| Formula | Space group | Theory | Estimated bandgap energy [eV] |
|---|---|---|---|
| monoclinic Y4SbP2S | No. 10 | ML-DFT-r2SCAN | 0.0 |